Properties predicted by machine learning for materials that may not exist (not simulated directly).

ML-RPBE predicts that a (100)-oriented surface of Lu₄GeSe₃ (#139) has an Ead of N using RPBE of 0.02 eV.